Machine-learning estimates, not calculations

ML-estimated r2SCAN+rVV10 run on I41md NbP(101) on P63/mmc K3P(0001) (remark: this method failed a lab check: work of separation) finished: interfacial work of separation = 0.87 J/m²
ML-estimated r2SCAN+rVV10 run on Pm-3m TmTl(111) on P63/mmc NiSb(0001) finished: interfacial work of separation = 2.93 J/m²
ML-estimated r2SCAN+rVV10 run on Rh (100) with a Ti5Te4 (110) overlayer finished: interfacial work of separation = 2.74 J/m²
ML-estimated r2SCAN+rVV10 run on Pnma ZrGe(001) on P-3m1 MgAl2C2(0001) (remark: this method failed a lab check: work of separation) finished: interfacial work of separation = 1.4 J/m²
ML-estimated r2SCAN+rVV10 run on Ru7B3 (10-10) with a PtIn2 (111) overlayer finished: interfacial work of separation = 2.87 J/m²
ML-estimated r2SCAN+rVV10 run on ZnAl2O4 (110) with a Fe3O4 (110) overlayer (remark: this method failed a lab check: work of separation) finished: interfacial work of separation = 4.11 J/m²
ML-estimated r2SCAN+rVV10 run on I4/mcm Fe2B(101) on Fm-3m MgS(100) (remark: this method failed a lab check: work of separation) finished: interfacial work of separation = 0.8 J/m²
ML-estimated r2SCAN+rVV10 run on AgGaS2 (110) with a TaC (100) overlayer (remark: this method failed a lab check: work of separation) finished: interfacial work of separation = 0.99 J/m²
ML-estimated r2SCAN+rVV10 run on BaS3 (100) with a Pd (111) overlayer (remark: this method failed a lab check: work of separation) finished: interfacial work of separation = 1.61 J/m²
ML-estimated r2SCAN+rVV10 run on rhombohedral LaAlO3 (0001) with a TbHg (111) overlayer (remark: this method failed a lab check: work of separation) finished: interfacial work of separation = 1.6 J/m²
ML-estimated r2SCAN+rVV10 run on YSe (100) with an Al (110) overlayer finished: interfacial work of separation = 1.14 J/m²
ML-estimated r2SCAN+rVV10 run on GaAs (110) with a ZrGeTe4 (010) overlayer finished: interfacial work of separation = 0.33 J/m²